All values below are estimates from a machine-learned model of what the named method would give, not calculations or measurements. Some random noise has been added.

If surrogate r2SCAN is used for a substitutional P atom at the boundary between SiGe(100) and a film of C49-TiSi2 (remark: an idealized interface), the resulting segregation energy per dopant atom is -1.70 eV.
When interstitial Mn at the boundary between SiGe(110) and a film of TiAl (remark: an idealized interface) is treated with surrogate r2SCAN, the best-site segregation energy is -2.2 eV.
For a-SrO on SiGe(100) with a single Zr interstitial at the interface (remark: an idealized interface; a learned potential made the glass), the interface segregation energy at the surrogate r2SCAN level of theory is -3.3 eV.
For reference, the surrogate r2SCAN segregation energy (energy change on moving the dopant from inside the semiconductor to its most stable interface site) for the In_Si substitutional defect at the interface between CoSi and Si(110) (remark: an idealized interface) is about -1.15 eV.
System: the a-Dy2O3/SiGe(100) interface with the Li interstitial (remark: an idealized interface; a learned potential made the glass); functional: surrogate r2SCAN; segregation energy per atom (most stable interface position minus a position inside the semiconductor): -1.4 eV.
The surrogate r2SCAN result for the interface segregation energy (lowest-energy interface site minus semiconductor bulk site) of interstitial H at the interface that Ge(110) forms with Fe (bcc) (remark: an idealized interface) is about -1.8 eV.
Q: What is the surrogate r2SCAN segregation energy (dopant energy at the best interface site minus that inside the semiconductor) for Co on Si(100) with Ge substituting for Si at the interface (remark: an idealized interface)? A: about 0.0 eV.
Modelling Mg at a site normally held by Si at the Si(111) face beneath a layer of Ni3Sb (remark: an idealized interface) with surrogate r2SCAN, one finds that the bulk-to-interface segregation energy is -3.6 eV.
